| Formula | Space group | System | Theory | Result |
|---|---|---|---|---|
| Hg3BeTe4 | P-43m, no. 215 | - | ML-r2SCAN | effective hole mass 0.47 mₑ |
| AgZn2Ga3 | Fddd, no. 70 | (001)-oriented surface | ML-RPBE | Ead of H using RPBE 0.46 eV |